Co2NbN2 (space group C2/m)
functional: ML-r²SCAN+rVV10
B_0: 207 GPa

Sc3Nb5B10 (space group Cmmm)
functional: ML-r²SCAN+rVV10
B_0: 222 GPa